ML estimates for possibly hypothetical materials (not first-principles results):

- Al7 As16 Cd1 Ga7 Pb1 in #5: ML-r2SCAN meta-GGA incompressibility 69 GPa
- K6Mg7Br19 in P1: ML-r2SCAN+rVV10 effective mass of electrons 0.56 mₑ
- Ge2 Mg3 N6 Si1(100) slab in #29, from the bulk band edges: ML-r2SCAN+rVV10 VBM depth below vacuum 5.53 eV
- In1 O6 Sb1 Zr1 in #102: ML-r2SCAN+rVV10 incompressibility 203 GPa
- La19Ge10BiP2 in I4/mmm: ML-r2SCAN meta-GGA heat of formation -0.99 eV per atom
- BeSiAs2 in Pna21, interstitial Cu: an ML model of the study of a defect (r2SCAN, against HSE06's band edges) (remark: further charges may be stable) defect formation enthalpy at mid-gap E_F under the growth conditions most favourable to the defect 1.82 eV
- H17C10N2O4 in #2: ML-r2SCAN meta-GGA effective mass of electrons 8.0 mₑ
- N2 Sr1 Ti1 in #129, Cr dopant on a Ti site (Cr(Ti)): ML-r2SCAN with HSE06 band edges (remark: further charges may be stable) ε(0/−) − E_v 1.78 eV
- MoSi2 on an AlGaAs2(001) substrate: ML-r2SCAN meta-GGA energy per unit interface area 2.03 J m-2
- Mg3 Pd1(111) slab in #221: ML-RPBE N adsorption energy (RPBE) 0.01 eV
- stack with a mixed oxide of lanthanum (75%) and titanium (25%) between amorphous SiO2 and amorphous HfO2: ML-r2SCAN meta-GGA (remark: a learned potential made the glass; this method failed a lab check; the HfO2 is largely crystalline) threshold voltage shift -0.496 V
- Al0.25Ga0.75As/Al0.375Ga0.625As on InAs(110): ML-HSE06+SOC (remark: this method failed a lab check) conduction band discontinuity ΔE_c (positive if higher in Al0.375Ga0.625As) 0.15 eV
- Co2 Mg1 Nb1 O6 in #14: ML-r2SCAN meta-GGA heat of formation -2.15 eV per atom
- Nb3Al5Ir5Au in P-3m1: ML-r2SCAN meta-GGA predicted E_g 0.00 eV
- PmNdW2N6 in Pc: ML-r2SCANh static relative permittivity 57.2
- Au in Fm-3m, dilute Ge solute: ML-r2SCAN meta-GGA heat of solution ΔH_sol from the pure element 0.65 eV
- O8 Pt5 Sn1 in #164, neutral missing O atom (V(O)), O-rich: ML-r2SCAN meta-GGA E_form 2.21 eV
- Cu2 Si1(210) slab in #62: ML-RPBE CO adsorption energy using the revised PBE functional of Hammer, Hansen and Nørskov -0.39 eV
- Tb3Pd3Cd8 in Imm2: ML-r2SCAN meta-GGA (remark: 4f levels left out) predicted E_g 0.00 eV
- S18 Ti17(100) slab in #5: ML-r2SCAN+rVV10 surface energy σ 1.40 J m-2
- GaN/Mg0.25Cd0.125Zn0.625O heterojunction, pseudomorphic on CdO(10−10): ML-HSE06+SOC (remark: this method failed a lab check) conduction band discontinuity ΔE_c (positive if higher in Mg0.25Cd0.125Zn0.625O) -0.02 eV
- Pd2Si on ZnO(10-10): ML-r2SCAN meta-GGA energy per unit interface area 0.66 J m-2
- Co5 Cr3(100) slab in #65: ML-r2SCAN meta-GGA WF 4.25 eV
- Ac4OsCI2 in P-3m1: ML-r2SCAN+rVV10, from the Fermi surface mean free-carrier plasma frequency ω_pl 1.51 eV